# ML estimates for materials that may not exist

With ML-r²SCAN+rVV10, we obtain for Li$_8$TeCl$_6$ in Fm$\bar{3}$m, no. 225 an estimated E$_g$ of 3.54 eV.

Calculations on In0.125Ga0.875N/In0.1875Ga0.8125N on GaN(0001) with ML-HSE06+SOC (remark: this method failed a lab check) yield a valence-band edge of In$_{0.125}$Ga$_{0.875}$N above that of In$_{0.1875}$Ga$_{0.8125}$N of -0.07 eV.